Estimated by a model fitted to DFT

Calculations on tetragonal bismuth oxychloride (001) with a cubic Hg$_3$S$_2$Cl$_2$ (100) overlayer with ML-r2SCAN+rVV10 yield a work of separation W$_{sep}$ of 0.2 J m-2. With ML-r2SCAN+rVV10, we obtain for molybdenum (110) bonded to TaN-ended ε-TaN-type tantalum nitride (11−21) (remark: this method has passed no lab check, and failed one on pairs that react) a work of separation W$_{sep}$ of 3.6 J m-2. With ML-r2SCAN+rVV10, we obtain for cubic iridium (111) with a trigonal Sb$_2$Te (0001) overlayer a work of separation W$_{sep}$ of 2.1 J m-2. With ML-r2SCAN+rVV10, we obtain for orthorhombic SrCaGe (001) with a tetragonal yttrium disilicide (001) overlayer (remark: this method failed a lab check: work of separation) a work of separation W$_{sep}$ of 1.3 J m-2. With ML-r2SCAN+rVV10, we obtain for rhombohedral Bi$_2$Te$_2$Se (0001) with a rhombohedral PdCoO$_2$ (0001) overlayer (remark: this method failed a lab check: work of separation) a work of separation W$_{sep}$ of 2.1 J m-2. Calculations on tetragonal hafnium oxide (001) with a cubic FeNi$_3$ (111) overlayer with ML-r2SCAN+rVV10 (remark: this method failed a lab check: work of separation) yield a work of separation W$_{sep}$ of 1.5 J m-2. With ML-r2SCAN+rVV10, we obtain for hexagonal scandium oxysulfide (0001) with a hexagonal LiPd (0001) overlayer (remark: this method failed a lab check: work of separation) a work of separation W$_{sep}$ of 1.3 J m-2. With ML-r2SCAN+rVV10, we obtain for tetragonal bismuth oxychloride (001) with a cubic HfRu (110) overlayer (remark: this method failed a lab check: work of separation) a work of separation W$_{sep}$ of 0.8 J m-2. Calculations on cubic Ti$_3$InN (100) with a cubic CuAu$_3$ (100) overlayer with ML-r2SCAN+rVV10 yield a work of separation W$_{sep}$ of 3.9 J m-2. Calculations on iron (110) bonded to TaN-ended ditantalum nitride (10−11) with ML-r2SCAN+rVV10 (remark: this method has passed no lab check, and failed one on pairs that react) yield a work of separation W$_{sep}$ of 3.3 J m-2. Calculations on monoclinic tantalum diarsenide (10-1) with a tetragonal tin (101) overlayer with ML-r2SCAN+rVV10 yield a work of separation W$_{sep}$ of 1.1 J m-2. Calculations on cubic ThNiSn (100) with a cubic terbium monotelluride (100) overlayer with ML-r2SCAN+rVV10 (remark: this method failed a lab check: work of separation) yield a work of separation W$_{sep}$ of 1.2 J m-2. With ML-r2SCAN+rVV10, we obtain for P63mc BeO(0001)A on P2/c InNbO4(010) a work of separation W$_{sep}$ of 1.9 J m-2. With ML-r2SCAN+rVV10, we obtain for hexagonal beryllium (0001) with a tantalum nitride (10-10) [P-6m2] overlayer a work of separation W$_{sep}$ of 1.7 J m-2. With ML-r2SCAN+rVV10, we obtain for cubic thorium dioxide (111) with a hexagonal ThNi$_2$ (10-11) overlayer (remark: this method failed a lab check: work of separation) a work of separation W$_{sep}$ of 1.3 J m-2. With ML-r2SCAN+rVV10, we obtain for P-62m Pd2Ge(10-10) on P42/mnm MoO2(001) a work of separation W$_{sep}$ of 1.8 J m-2.